A fitted model's guesses for real and hypothetical materials:

We ran ML-r2SCAN with HSE06's shift on amorphous Ta oxynitride with 50% N (remark: a learned potential made the glass; this method failed a lab check) and found that its estimated optical band gap Eg from the Tauc plot is 3.33 eV.